AgMgPO4 in I-4, No. 82 was studied in ML-r²SCAN, where its hole mass (in the ab plane) equals 5.9 m_e.

Within ML-r2SCAN+rVV10, Be2Ga2S5 in R3m is found to have a hole mass (in the ab plane) of 0.59 m_e.

Within ML-r²SCAN, LiAsF6 in P-31c, No. 163 is found to have a hole mass (in the ab plane) of 28.1 m_e.

Within ML-r²SCAN, Gd2O2(SiN2) in P-3m1, No. 164 is found to have a hole mass (in the ab plane) of 1.69 m_e.

Rb3CsBe2F8 in P-3m1 was studied in ML-r²SCAN, where its hole mass (in the ab plane) equals 20.5 m_e.

CaZr2SnN4O8 in R3c, No. 161 was studied in ML-r²SCAN, where its hole mass (in the ab plane) equals 6.1 m_e.

SrCoF4 in I4/mcm was studied in ML-r2SCAN+U, where its hole mass (in the ab plane) equals 22.2 m_e.

CaCdAsH in R-3m was studied in ML-r2SCAN+rVV10, where its hole mass (in the ab plane) equals 0.37 m_e.

Within ML-r²SCAN, PbHgP2O8 in I-4m2 is found to have a hole mass (in the ab plane) of 1.80 m_e.

Cs3VOF5 in I4mm was studied in ML-r2SCAN+U, where its hole mass (in the ab plane) equals 28.7 m_e.

Within ML-r2SCAN+rVV10, RbCeS2 in R-3m is found to have a hole mass (in the ab plane) of 29.9 m_e.

Within ML-r²SCAN, Ba3CaMn2O5S2 in I-4m2, No. 119 is found to have a hole mass (in the ab plane) of 4.9 m_e.

Si2Cu2NpS4 in I-42m, No. 121 was studied in ML-r²SCAN, where its hole mass (in the ab plane) equals 1.72 m_e.

zinc nickel palladium fluoride (ZnNiPdF6) in P-31c, No. 163 was studied in ML-r2SCAN+U, where its hole mass (in the ab plane) equals 6.2 m_e.

Cs2PtBr4F2 in I4/mmm, No. 139 was studied in ML-r2SCAN+rVV10, where its hole mass (in the ab plane) equals 1.42 m_e.

Within ML-r2SCAN+rVV10, ScHO2 in P63/mmc, No. 194 is found to have a hole mass (in the ab plane) of 1.93 m_e.

Within ML-r²SCAN, Sc3MnGaO7 in P63 is found to have a hole mass (in the ab plane) of 9.0 m_e.

Sr6GaAl(BO3)6 in R-3, No. 148 was studied in ML-r²SCAN, where its hole mass (in the ab plane) equals 17.7 m_e.

Rb2Hf(AsO4)2 in P-3, No. 147 was studied in ML-r²SCAN, where its hole mass (in the ab plane) equals 15.4 m_e.

Within ML-r2SCAN+rVV10, NH4ReO4 in I41/a, No. 88 is found to have a hole mass (in the ab plane) of 11.5 m_e.

Within ML-r²SCAN, cesium tantalum fluoride (Cs3TaF8) in I-42m, No. 121 is found to have a hole mass (in the ab plane) of 15.8 m_e.

francium potassium lead fluoride (FrKPbF6) in P312, No. 149 was studied in ML-r²SCAN, where its hole mass (in the ab plane) equals 15.8 m_e.

Cs2SeF6 in P-3m1, No. 164 was studied in ML-r²SCAN, where its hole mass (in the ab plane) equals 12.3 m_e.

Within ML-r2SCAN+rVV10, strontium gallium chloride (SrGa2Cl8) in I41/acd, No. 142 is found to have a hole mass (in the ab plane) of 8.5 m_e.